Estimated by a model fitted to DFT

InGaZnO4 in P2/m, O on Zn's site next to S on O's site, an ordered alloy by ML-estimated HSE06 -> binding energy in the neutral charge state 1.64 eV
c-BN, Ti_B substitution paired with interstitial hydrogen by estimated HSE06 -> binding energy of the complex formed via Ti_B(0) + H_i(+1) → Ti_B–H_i(+1) 1.25 eV
rutile GeO2 in P42/mnm, Ca_Ge substitutional defect adjacent to Be at an interstitial site by ML-estimated HSE06 -> binding energy for all-neutral constituents 7.55 eV
monoclinic HfO2, Ti at a Hf site paired with a Mn_i interstitial by surrogate HSE06 -> binding energy (attraction positive) for Ti_Hf(0) + Mn_i(+3) → Ti_Hf–Mn_i(+3) 0.72 eV
β-Ga2O3, Ge-on-Ga substitution in the first coordination shell of substitutional K on the Ga site by estimated HSE06 -> pair binding energy at total charge +2 0.1 eV
wurtzite AlN in P63mc, substitutional Zn on the Al site in the first coordination shell of the W_Al substitutional defect by surrogate HSE06 -> defect-pair binding energy for W_Al(+3) + Zn_Al(-1) → W_Al–Zn_Al(+2) 1.54 eV
4H-SiC, nearest-neighbor pair of substitutional tantalum on the carbon sublattice and an O_C substitution by ML-predicted HSE06 -> binding energy, neutral complex from neutral partners 1.58 eV
cubic In2O3, As on O's site next to In on O's site by ML-predicted HSE06 -> binding energy associated with As_O(+5) + In_O(+3) → As_O–In_O(+8) -2.4 eV
C in #227, vanadium on a lattice site next to Ti on a lattice site by estimated hybrid DFT (HSE06) -> binding energy (neutral pair from neutral constituents, positive = bound) 0.48 eV
c-Si, B atom occupying a Si site paired with Ga substituting for Si by ML-HSE06 -> neutral binding energy 0.2 eV
wurtzite GaN in P63mc, nearest-neighbour pair of a single Cr interstitial and C substituting for Ga by surrogate HSE06 -> pair binding energy at total charge 0 2.43 eV
α-quartz SiO2 in P3221, Hf_Si-Li_Si pair by surrogate HSE06 -> binding energy of the neutral pair 1.72 eV
zinc-blende InP in F-43m, first-neighbour pair formed by Te substituting for P and the In vacancy by ML-HSE06 -> neutral complex dissociation energy 1.89 eV
MgO in Fm-3m, Be_Mg-V_O complex by estimated HSE06 -> energy gain upon Be_Mg(0) + v_O(0) → Be_Mg–v_O(0) 0.21 eV
monoclinic ZrO2, Nb on Zr's site next to W on Zr's site by ML-predicted HSE06 -> defect-pair binding energy for Nb_Zr(+1) + W_Zr(+1) → Nb_Zr–W_Zr(+2) -0.06 eV
α-Al2O3, substitutional Mg on the Al sublattice paired with interstitial Ni by estimated HSE06 -> binding energy (attraction positive) for Mg_Al(-1) + Ni_i(+1) → Mg_Al–Ni_i(0) 0.66 eV